About these data: all values are estimated by a machine-learned model of the named method and are neither calculated nor measured. Some random noise has been added.

For the Cd_W substitutional defect immediately neighbouring a single palladium atom replacing W in single-layer WS₂ (remark: all defects neutral), we find the ML-predicted HSE06 hybrid DFT pairwise binding energy to be about 1.4 eV.
For the relaxed work of separation (impurity left on the energetically preferred surface) of the Os(0001)/PtCoO₂(011̄2) junction incorporating chlorine impurities at 5.8e14 cm⁻² (remark: not checked against measurements), ML-predicted r2SCAN meta-GGA yields 0.27 J/m^2.
For the Li-Be pair (Li(i)–Be(Ti)) in rutile titanium dioxide, the ML-predicted HSE06 hybrid DFT binding energy (positive if they attract) (between neutral defects) is about 3.50 eV.
We consider a vacancy decorated with two Sn and one S on adjacent substitutional sites in diamond cubic Si (Fd-3m) (remark: all defects neutral), for which the ML-predicted HSE06 hybrid DFT cumulative binding energy is 4.26 eV.
Q: What is the ML-predicted HSE06 hybrid DFT binding energy (positive if they attract) (between neutral defects) for Br on Ge's site next to La on Si's site in zinc-blende SiGe (F-43m, an ordered alloy)? A: 3.83 eV.
With ML-predicted HSE06 hybrid DFT, the binding energy E_b (positive if bound) for neutral defects for a W interstitial defect neighboring a S interstitial defect in diamond cubic Si (No. 227) is 0.31 eV.
Question: For the vacancy–Ag complex (V(Si)–Agᵢ) in diamond cubic elemental silicon (Fd-3m), what is the E_bind (neutral defects, isolated defects minus complex) in ML-predicted HSE06 hybrid DFT? Answer: 3.99 eV.
With the ML-predicted HSE06 hybrid DFT functional, the E_bind (neutral pair from neutral constituents, positive = bound) for Ba on Al's site next to Bi on As's site in zinc-blende AlAs (F-43m) works out to 0.5 eV.
The table lists the ML-predicted HSE06 hybrid DFT total cluster binding energy for a dopant-vacancy complex of composition Be2BiV in α-germanium (remark: all defects neutral) as 3.06 eV.
System: a strontium dopant on a silicon site paired with a zirconium dopant on a germanium site in zinc-blende SiGe (alloy in an ordered configuration); functional: ML-predicted HSE06 hybrid DFT; complex binding energy for neutral defects (positive = bound): 2.5 eV.
Evaluating the interfacial segregation energy (energy at the preferred interface site, taking the semiconductor interior as zero) for the Hf₅Si₃/Ge(110) heterointerface hosting the C_Ge substitutional defect (remark: an idealized interface) with ML-predicted r2SCAN meta-GGA gives -1.8 eV.
